compound & space group & case & theory & remark & result \\
\hline
Mg₂AlO₂(BO₃) & Pbam & - & ML-hybrid DFT (HSE06) & - & refractive index 1.68 \\
Cu₂CdGeTeSe₃ & Cm & Pd incorporated on the Cd sublattice (Pd_Cd) & ML-r2SCAN+rVV10 with HSE06 band edges & further charges may be stable & transition level below conduction band (+1/0) 0.74 eV \\
S10H8Cl2I2N2Pt & C2/c & - & ML-r2SCAN+rVV10 shifted to the HSE06 gap & - & birefringence at 589 nm 0.47 \\
NaPb₂ReO₆ (sodium lead rhenium oxide) & Pa3̄ & O on the Re site (O_Re) & ML-r2SCAN+rVV10 with HSE06 band edges & further charges may be stable & transition level below conduction band (0/-1) 1.97 eV \\
NaCeLiPo₃ & Cmcm & - & ML-r2SCAN+rVV10 & - & hole mass (along c) 1.57 m_e \\
Ti5AlRu6 & Cmc21 & - & ML-DFT (r2SCAN) & - & resistivity times mean free path 23.2 ×10⁻¹⁶ Ω m² \\
MgBeSi (magnesium beryllium silicide) & P6₃/mmc & - & ML-DFT (r2SCAN) & - & net magnetic moment 0.000 μB per atom \\
intermetallic Pd₄Pt₂K₃ & C2/m & - & ML-DFT (r2SCAN) & - & highest plasma frequency 3.47 eV \\
intermetallic SrIr₃Ru₂Rh₂ & Cmmm & - & ML-DFT (r2SCAN) & - & reflectance (dip in reflectance) 65.6 % \\
Mg2AsN3 & Iba2 & - & ML-DFT (r2SCAN) & - & net magnetic moment 0.000 μB per atom \\
AlZnNi₂Ir₂C₁₄ & P4/mmm & - & ML-DFT (r2SCAN) & - & largest atomic moment 0.58 μB \\
intermetallic Hf₂Rh₃ & Cmcm & - & ML-DFT (r2SCAN) & - & states at Fermi level 0.469 per eV per atom \\
YTmIn₆CuRh₄ & P2/m & - & ML-DFT (r2SCAN) & - & least unscreened plasma energy over polarisations 2.87 eV \\
Ca₂BiGaSe₅ (calcium bismuth gallium selenide) & Cmc2₁ & calculated at 300 K & ML-r2SCAN+rVV10 & - & lattice thermal diffusivity 0.72 mm²/s \\
intermetallic BaNi₂Ir & P6₃/mmc & - & ML-DFT (r2SCAN) & - & net magnetic moment 0.031 μB per atom \\
CdPtCrS₄ (cadmium platinum chromium sulfide) & P1̄ & - & ML-r2SCAN shifted to the HSE06 gap & - & birefringence at 589 nm 0.74 \\